Estimated by a model fitted to DFT

ML-predicted r2SCAN+rVV10 run on Nb₂B₃ (010) [Cmcm]/ScPdSb (100) [F4̄3m] (remark: this method failed a lab check: work of separation) finished: work of separation = 2.6 J/m²